Estimated by a model fitted to DFT

At the estimated HSE06 level, the V_Si-Fe_i pair in diamond cubic Si shows a complex binding energy, v_Si(-1) + Fe_i(0) → v_Si–Fe_i(-1) of 2.02 eV.
According to surrogate HSE06, the Ca-on-Hf substitution and interstitial Mn side by side in monoclinic HfO2 has a binding energy associated with Ca_Hf(-2) + Mn_i(-1) → Ca_Hf–Mn_i(-3) of -0.12 eV.
According to estimated HSE06, O on C's site next to S on C's site in 3C-SiC has a binding energy (positive if they attract) (Fermi level at mid-gap) of -0.91 eV.
At the ML-HSE06 level, interstitial F next to the Cu-on-Zr substitution in baddeleyite (ZrO2) shows a binding energy (positive if they attract) (Cu_Zr(-3) + F_i(-1) → Cu_Zr–F_i(-4)) of -0.06 eV.
According to estimated HSE06, one Ge atom in place of a host Y atom directly beside Nb on the Y sublattice in cubic Y2O3 in Ia-3 has a binding energy for E_F pinned at the conduction band's bottom of 0.75 eV.
At the ML-estimated HSE06 level, B on Ga's site next to Mn on Zn's site in InGaZnO4 in P2/m (an ordered alloy) shows a neutral-state association energy of 0.09 eV.
At the surrogate HSE06 level, the Mg_Si-O_i complex in SiGe, ordered as zinc blende (the real alloy is random) shows a fixed-charge binding energy (q = 0) of 0.71 eV.
At the estimated HSE06 level, a nearest-neighbor pair of a Li atom at an interstitial site and Be in place of one B atom in bulk hexagonal BN shows a E_B (neutral) of 6.03 eV.